Machine-learning estimates, not calculations

1. film of Nb2Se3 (10-1) on Lu2Ti2O7 (110): ML-r²SCAN+rVV10 (remark: this method failed a lab check: work of separation) work of separation per unit area 0.79 J/m2
2. P6/mmm LaGa2(0001) on Pnma LaGaO3(110): ML-r²SCAN+rVV10 (remark: this method failed a lab check: work of separation) work of separation per unit area 2.05 J/m2
3. film of Mg (10-10) on CoSn (0001): ML-r²SCAN+rVV10 work of separation per unit area 2.43 J/m2
4. film of Ti2O (01-11) on cubic CdS (110): ML-r²SCAN+rVV10 (remark: this method failed a lab check: work of separation) work of separation per unit area 1.83 J/m2
5. film of RhSi (110) on NdPdBi (100): ML-r²SCAN+rVV10 (remark: this method failed a lab check: work of separation) work of separation per unit area 2.02 J/m2
6. film of ScB12 (111) on CaAg (010): ML-r²SCAN+rVV10 work of separation per unit area 2.96 J/m2
7. Fm-3m LaMg3(100) on R-3m Bi(01-12): ML-r²SCAN+rVV10 work of separation per unit area 1.69 J/m2
8. film of SrSe (100) on Cu2O (111): ML-r²SCAN+rVV10 work of separation per unit area 1.08 J/m2